Read every value below as a machine-learned estimate of what the stated method would give, not as a calculation or measurement. Some random noise has been added.

According to ML-HSE06 hybrid DFT, the binding energy (positive if they attract) (between neutral defects) for the molybdenum–carbon complex (Mo_i–C_O) in sinoite (Si2N2O) equals about 5.76 eV.
The binding energy for neutral defects (positive if bound) for gold incorporated on the scandium sublattice adjacent to tellurium incorporated on the oxygen sublattice (AuSc–TeO) in cubic Sc$_2$O$_3$, according to ML-HSE06 hybrid DFT, is 2.68 eV.
ML-HSE06 hybrid DFT complex binding energy for neutral defects (isolated defects minus complex) for a pair made of a Zr dopant on a W site and a Te dopant on a S site in 2H-WS2: 0.1 eV.
The binding energy Eb (> 0 is attractive) for neutral pair from neutral constituents obtained with ML-HSE06 hybrid DFT for a Sb–vacancy defect pair (Sb(Zr)–V(Zr)) in ordered Hf₀.₅Zr₀.₅O₂ (Pc, an ordered alloy) is 3.92 eV.
In the case of a vacancy of O next to Si on Zn's site in InGaZnO4 (P2/m, an ordered alloy), the pairing energy for neutral defects (positive if bound) from ML-HSE06 hybrid DFT is -0.61 eV.
Method: ML-HSE06 hybrid DFT; property: binding energy for neutral pair from neutral constituents (energy released on pairing); structure: a vacancy of Hf next to a vacancy of Si in HfSiO4 (I41/amd); value: 3.29 eV.
If you need the binding energy (energy released when two neutral defects form a neutral pair) for the Pt-on-W substitution and an added H atom on top of the layer side by side in ML WSe2, ML-HSE06 hybrid DFT gives 2.0 eV.
ML-HSE06 hybrid DFT puts the binding energy (> 0 is attractive) for neutral defects for Co on Zr's site next to interstitial Sc in monoclinic ZrO2 (P21/c) at 6.0 eV.
For the binding energy (> 0 is attractive) for neutral defects for the Au-Mo pair (Au_La–Mo_i) in rhombohedral LaAlO3 (R-3c, #167), the ML-HSE06 hybrid DFT value is 7.3 eV.
